Machine-learning estimates (not first-principles results)

Within ML-r2SCAN+rVV10, C17H15ClO3S (P-1) is found to have a m_h of 11 m₀.

amorphous Fe81B12Co7 was studied in ML-DFT-r2SCAN (remark: a learned potential made the glass), where its dens. equals 7.5 g/cm³.

Within ML-DFT-r2SCAN, the a-HfO2/Tc3Fe interface (remark: a learned potential made the glass) is found to have a rigid work of separation of 2.6 J m⁻².

Within ML-r2SCAN+rVV10, amorphous Ge22S6Te72 (remark: a learned potential made the glass) is found to have a dens. of 5.3 g/cm³.